Estimated by a model fitted to DFT

[ML-predicted r²SCAN+rVV10] Pm-3m ZrRu(111) on Pnnm FeP2(101) (remark: this method failed a lab check: work of separation): W_sep = 4.2 J m-2
[ML-predicted r²SCAN+rVV10] P6/mmm NbB2(10-11) on P-3m1 TiSe2(0001): W_sep = 0.7 J m-2
[ML-predicted r²SCAN+rVV10] stannite Cu2CdGeTe4(001) with a proustite Ag3AsS3(11-20) overlayer: W_sep = 0.7 J m-2
[ML-predicted r²SCAN+rVV10] fcc Au(110) with an orthorhombic Fe3C(010) overlayer: W_sep = 3.5 J m-2
[ML-predicted r²SCAN+rVV10] cubic MgPd(110) with a cubic Ir(100) overlayer: W_sep = 4 J m-2
[ML-predicted r²SCAN+rVV10] rhombohedral KPrTe2(0001) with a cubic LaMg(111) overlayer (remark: this method failed a lab check: work of separation): W_sep = 0.5 J m-2
[ML-predicted r²SCAN+rVV10] tetragonal Zr3Si(110) with a cubic LuS(100) overlayer: W_sep = 2.5 J m-2
[ML-predicted r²SCAN+rVV10] P-3m1 CaMg2As2(0001) on F-43m GaSb(111)A: W_sep = 0.9 J m-2
[ML-predicted r²SCAN+rVV10] rock-salt LiF(100) with a rhombohedral PdCoO2(0001) overlayer (remark: this method failed a lab check: work of separation): W_sep = 0.9 J m-2
[ML-predicted r²SCAN+rVV10] α-BiNbO4(010) with a tetragonal Sn(100) overlayer (remark: this method failed a lab check: work of separation): W_sep = 0.3 J m-2
[ML-predicted r²SCAN+rVV10] Sb(0001) on NaCl(110) (rock salt structure) (remark: this method failed a lab check: a work of adhesion's change between two substrates): W_sep = 0.3 J m-2
[ML-predicted r²SCAN+rVV10] TaN(10-10) [P-6m2] with a hexagonal La(0001) overlayer: W_sep = 2.7 J m-2
[ML-predicted r²SCAN+rVV10] RuAl(110) in contact with TaN(11−20) (ε-TaN type) (remark: this method has passed no lab check, and failed one on pairs that react): W_sep = 3.2 J m-2
[ML-predicted r²SCAN+rVV10] cubic antiperovskite Ca3PN(110) with a hexagonal Zr5Si3(10-10) overlayer (remark: this method failed a lab check: work of separation): W_sep = 1.5 J m-2
[ML-predicted r²SCAN+rVV10] I4/mmm HfH2(101) on P63/mmc C(0001): W_sep = 0.4 J m-2
[ML-predicted r²SCAN+rVV10] half-Heusler YPtSb(110) with a monoclinic Nb2Se(001) overlayer (remark: this method failed a lab check: work of separation): W_sep = 1.3 J m-2
[ML-predicted r²SCAN+rVV10] fluorite-type PtIn2(111) with a B2 TbMg(110) overlayer: W_sep = 2 J m-2
[ML-predicted r²SCAN+rVV10] cubic SrZrO3(110) with a δ-Ni2Si(001) overlayer (remark: this method failed a lab check: work of separation): W_sep = 1.6 J m-2
[ML-predicted r²SCAN+rVV10] cubic MgSe2(100) with a tetragonal NiF2(100) overlayer: W_sep = 0.8 J m-2
[ML-predicted r²SCAN+rVV10] cubic ZnGa2O4(100) with a hexagonal YCuO2(11-20) overlayer: W_sep = 1.9 J m-2
[ML-predicted r²SCAN+rVV10] P4/nmm ZrSiS(001) on Fm-3m Co2FeSi(111): W_sep = 1.9 J m-2
[ML-predicted r²SCAN+rVV10] monoclinic Pt3Si(110) with a monoclinic NbTe2(20-1) overlayer: W_sep = 1.2 J m-2
[ML-predicted r²SCAN+rVV10] monoclinic NiPS3(001) with a monoclinic HfTe3(001) overlayer (remark: this method failed a lab check: work of separation): W_sep = 0.3 J m-2
[ML-predicted r²SCAN+rVV10] orthorhombic RbO(011) with a tetragonal Nb5Te4(110) overlayer (remark: this method failed a lab check: work of separation): W_sep = 0.3 J m-2
[ML-predicted r²SCAN+rVV10] cubic Ba2MgWO6(111) with a palmierite-type Ba3P2O8(0001) overlayer: W_sep = 1.6 J m-2
[ML-predicted r²SCAN+rVV10] tetragonal MoO2(100) with a tetragonal CoPt(100) overlayer: W_sep = 1.9 J m-2
[ML-predicted r²SCAN+rVV10] hexagonal Tb(10-10) with a C15 MgCu2(100) overlayer: W_sep = 2.7 J m-2
[ML-predicted r²SCAN+rVV10] tetragonal MgH2(110) with a hexagonal Zr(10-10) overlayer (remark: this method failed a lab check: work of separation): W_sep = 2.3 J m-2
[ML-predicted r²SCAN+rVV10] fcc Al(100) with an orthorhombic LaRh(010) overlayer: W_sep = 2.7 J m-2
[ML-predicted r²SCAN+rVV10] rhombohedral Bi2Se3(0001) with a cubic La(111) overlayer (remark: this method failed a lab check: work of separation): W_sep = 2.1 J m-2
[ML-predicted r²SCAN+rVV10] Fd-3m YRh2(110) on P63/mmc Ti2AlN(0001): W_sep = 4.7 J m-2
[ML-predicted r²SCAN+rVV10] α-Pt2Si(100) with a cubic Sc3InN(100) overlayer: W_sep = 3.3 J m-2